Estimates only: a machine-learned model predicted what each named method would give, and no value below is a calculation or measurement. Some random noise has been added.

The table lists the ML-estimated DFT-HSE06 binding energy (neutral pair from neutral constituents, positive means attraction) for rhenium at the silicon position complexed with interstitial tantalum in zinc-blende Si$_{0.5}$Ge$_{0.5}$ (an ordered alloy) as 2.4 eV.
The predicted interfacial work of separation for Pt(001) deposited over 13.0 atoms of C per square nanometre on NaTaO3(120) (remark: this method failed a lab check: a work of adhesion's change between two substrates), using ML-estimated r2SCAN+rVV10, is about 0.94 J/m2.
In this work, the cluster binding energy (isolated neutral vacancy and dopants minus the neutral cluster) for the dopant-decorated vacancy C3GaV in Si-I at the ML-estimated DFT-HSE06 level is 2.7 eV.
Next is Pb(111) on MoSi2(001) with 9.8e14 O atoms per square centimetre where the two meet (remark: this method has passed no lab check, and failed one on pairs that react), where ML-estimated r2SCAN+rVV10 puts the separation energy per unit area (after relaxation, impurity kept on the side that minimizes the energy) at about 1.6 J/m2.
What does ML-estimated r2SCAN+rVV10 give for the relaxed work of separation (cost per unit area of detaching the film, with the impurity on the more favourable face) of the Cr(110)/Sn-terminated Zr2SnC(0001) boundary decorated with Mn at a coverage of 0.56 ML (remark: this method has passed no lab check, and failed one on pairs that react)? 3.08 J/m2.
ML-estimated DFT-HSE06 puts the binding energy (positive if they attract) (between neutral defects) for the iron-carbon pair (FeGe–CGe) in Ge at 0.5 eV.
For Ga(010) deposited over N at 0.56 monolayer coverage on NaF(001) (remark: not checked against measurements), the relaxed adhesion energy (work per area to split the interface, minimized over which surface keeps the impurity) at the ML-estimated DFT-r2SCAN level of theory is about 0.3 J/m2.
The ML-estimated DFT-HSE06 prediction for the binding energy (energy released when two neutral defects form a neutral pair) of WSe2 monolayer with one Fe atom in place of a host W atom sitting right next to an empty Se lattice site is 1.2 eV.
The binding energy of the complex for neutral defects (positive means attraction) for the Hf_{i}–Sc_{i} center in Si, according to ML-estimated DFT-HSE06, is 1.6 eV.
Entry for a vacancy of O next to Ru on Sn's site in alpha-SnO (P4/nmm): ML-estimated DFT-HSE06 binding energy E<sub>b</sub> for neutral defects (isolated defects minus complex) = 1.69 eV.
Next is the vacancy-dopant cluster Al4V in diamond-cubic germanium (#227) after capturing a single Zn interstitial, where ML-estimated DFT-HSE06 puts the sequential binding energy (energy with which the preformed neutral cluster holds one further neutral interstitial) at about 2.2 eV.
We consider the (Ru_{i} + Zr_{i}) complex in Si-I, for which the ML-estimated DFT-HSE06 pair binding energy for neutral pair from neutral constituents (energy cost of separating the pair) is 1.36 eV.
Method: ML-estimated DFT-HSE06; property: pairing energy (neutral defects, positive means attraction); structure: the N interstitial neighboring substitutional Ta in Si-I; value: 2.9 eV.
The ML-estimated DFT-r2SCAN functional places the bulk-to-interface segregation energy for Te occupying one Si site at the interface of SiGe(001) with an overlayer of CaSi (CrB type) (remark: an idealized interface) at about -3.2 eV.
The ML-estimated DFT-HSE06 value of the pair binding energy (energy cost of separating the pair) for neutral pair from neutral constituents for a defect pair of substitutional S on the Ge site and substitutional Sn on the Si site (S_{Ge}–Sn_{Si}) in zinc-blende Si0.5Ge0.5 (an ordered alloy) is about 0.95 eV.
